Surrogate-model predictions

When a sodium–iron defect pair (NaAl–FeAl) in w-aluminum nitride is calculated with estimated HSE06, the E_b (Fermi energy at the valence band edge, positive if bound) is 0.12 eV. When a fluorine–chlorine defect pair (FAs–ClAs) in zinc-blende gallium arsenide is calculated with estimated HSE06, the E_b (Fermi energy at the conduction band edge, positive if bound) is 1.21 eV. When a tin–carbon defect pair (SnSi–CN) in beta-silicon nitride (P6_3/m) is calculated with estimated HSE06, the E_b (Fermi energy at the conduction band edge, positive if bound) is -1.09 eV. We ran surrogate HSE06 on Cl on O's site next to interstitial Cu in monoclinic ZrO2 (P21/c) (remark: shallow levels aren't counted) and found that its (0/1-) thermodynamic transition level below the conduction band edge is 0.3 eV. We ran surrogate HSE06 on a molybdenum–cadmium defect pair (MoSn–CdSn) in rutile tin dioxide (P4_2/mnm) and found that its E_b (neutral pair from neutral constituents, positive if bound) is 4.8 eV. When Ba on Ga's site next to Cd on Ga's site in wurtzite GaN (P63mc) is calculated with ML-HSE06, the E_b ((Ba_Ga-Cd_Ga)^{×} formed from Ba_Ga^{•} + Cd_Ga′, positive if bound) is 0.69 eV. When Co migration by the interstitial mechanism in GaP (F-43m) (zinc-blende, charge +1) is calculated with ML-estimated r2SCAN, the migration barrier is 0.64 eV. We ran ML-predicted HSE06 on a lanthanum–indium defect pair (LaHf–InHf) in monoclinic hafnia (P2_1/c) (remark: shallow levels aren't counted) and found that its (0/2-) thermodynamic transition level above the valence band edge is 1.31 eV. We ran ML-estimated HSE06 on As on O's site next to Sc on Mg's site in MgO (Fm-3m) and found that its E_b ((As_O-Sc_Mg)^{••} formed from As_O^{•} + Sc_Mg^{•}, positive if bound) is -0.3 eV. When a lutetium–boron defect pair (LuSi–BC) in 4H-silicon carbide is calculated with ML-predicted HSE06, the E_b (neutral pair from neutral constituents, positive if bound) is 1.58 eV. We ran surrogate HSE06 on an yttrium–iodine defect pair (YSi–IO) in low quartz (silica) (remark: shallow levels aren't counted) and found that its (1+/0) thermodynamic transition level above the valence band edge is 2.37 eV. We ran ML-estimated HSE06 on As on In's site next to Mg on Zn's site in InGaZnO4 (P2/m) (an ordered alloy) and found that its E_b (neutral pair from neutral constituents, positive if bound) is 0.09 eV. We ran ML-r2SCAN on diffusion of the La_B-V_B complex in zinc-blende boron nitride (3- charge state) and found that its migration barrier is 4.01 eV. We ran estimated HSE06 on a lithium–carbon defect pair (LiIn–CO) in bixbyite indium(III) oxide (Ia-3) and found that its E_b (Fermi energy at the conduction band edge, positive if bound) is 3.45 eV. We ran ML-estimated HSE06 on a vacancy–copper defect pair (VAl–CuAl) in α-aluminum oxide (R-3c) (remark: shallow levels aren't counted) and found that its acceptor ionization energy (0/1-) is 1.48 eV. When a manganese–carbon defect pair (MnHf–CO) in zircon-type hafnium silicate is calculated with ML-predicted HSE06, the E_b (Fermi energy at the valence band edge, positive if bound) is -0.88 eV.